Estimates, from a fitted model

For each compound: ML-estimated band gap [eV]; ML-estimated melting point T_m [K]; ML-estimated volume per atom [Å³]; ML-estimated linear thermal expansion coefficient [10⁻⁶/K]
Cs₃Bi₀.₃Sb₁.₇I₉ is 1.92 885 46.3 35
CsZn₀.₄₁W₁.₅₉O₆ is 3.68 1233 15.79 14
Li4H6Rh is 2.50 839 8.56 29
CsMnP4SbSe9 is 1.73 794 27.7 18
AlCuAs₂Se₆ is 1.34 767 24.3 13
Ba3B1.77P0.23S6 is 3.15 1330 25.4 16
Ca2TmSbO6 is 4.17 2432 12.88 9
Bi2S3Ag12O18 is 2.01 948 14.54 17
CuTi₀.₄Sn₁.₆S₄ is 0.80 1015 20.7 13
MgGe₀.₇Si₀.₃O₃ is 6.07 1734 10.48 7.8
CeTeF is 1.66 1852 23.5 15
H6Se2C20N2F12 is 2.85 477 11.88 32
SrFBiO0.8S1.2 is 1.25 1279 20.1 18
Pr₂.₇₅Yb₀.₂₅TaO₇ is 4.05 2422 14.37 9
Sr(SbO₂)₂ is 3.32 1114 18.28 14
CsZn₂Bi₃Se₆S is 1.15 1027 28.8 17